crystal	functional	remark	dens. [g/cc]
silicon yttrium oxynitride glass (Si<sub>0.6</sub>Y<sub>0.4</sub>O<sub>1.096</sub>N<sub>0.47</sub>)	ML-r²SCAN+rVV10	a learned potential made the glass	3.8